Estimates, from a fitted model

For each compound: ML-estimated fundamental band gap [eV]; ML-estimated Debye characteristic temperature [K]; ML-estimated thermal conductivity [W/mK]; ML-estimated energy of formation [eV/atom]; ML-estimated bulk modulus [GPa]
Ba3PN 1.10 180 1.06 -0.96 34.7
K₃Na₄Tm₃B₁₀O₂₃ 5.16 420 1.91 -2.85 55
Rb₃Nb₂PS₁₁ 2.09 200 0.88 -1.00 17.6
CsRb₃SbCl₇ 3.32 150 0.350 -1.78 13.6
GaP0.21Sb0.79 0.89 290 7.4 -0.27 64
C17H17O2 3.80 280 3.61 -0.06 7.8
TaCu₂.₉₄Au₀.₀₆S₄ (tantalum copper gold sulfide) 2.77 250 3.37 -0.70 45.0
TiTl0.9Cu0.1Se2 0.51 180 0.72 -0.95 41.9
K₃MoIO₄ 4.05 210 1.26 -2.06 23.1
La₂V₀.₂₅Te₀.₇₅NiO₆ 2.04 360 1.65 -2.66 115
K₂.₅Cs₀.₅Ta₂AsS₁₁ 2.21 200 0.86 -0.94 19.5
Sr3Ag2(SnTe4)2 0.81 160 0.498 -0.87 32.7
Ca₄Nb₂O₉ (calcium niobium oxide) 4.19 530 3.43 -3.27 128
Cs₀.₁₈Rb₀.₈₂SnI₃ (cesium rubidium tin iodide) 1.56 110 0.306 -0.98 12.9
Cd₀.₃Mn₀.₇Ga₂Se₄ (cadmium manganese gallium selenide) 2.39 230 1.66 -0.78 43.4
Ti₃.₆Rh₀.₄Tl₂O₉ (titanium rhodium thallium oxide) (space group C2/m, #12) 2.26 360 1.66 -2.63 88
BaCs2Te2 3.52 110 0.92 -1.54 13.9
Si₀.₉₄Ge₀.₀₆Te₂ 1.30 160 1.87 -0.16 18.9
MgAs₂Ge 1.49 300 8.4 -0.34 63
Cs₀.₉₈Rb₀.₀₂DyTe₂ (cesium rubidium dysprosium telluride) 2.29 160 1.14 -1.60 28.8
Cd₀.₉Co₀.₁S (cadmium cobalt sulfide) 2.34 220 3.12 -0.72 61
TlGa0.95Al0.05S2 2.72 190 0.78 -0.73 33.7
Ge₀.₁₁Ga₀.₈₉Te 1.23 200 2.06 -0.48 34.7
CaTa₃.₉₂Nb₀.₀₈O₁₁ (calcium tantalum niobium oxide) 4.46 370 2.97 -3.20 177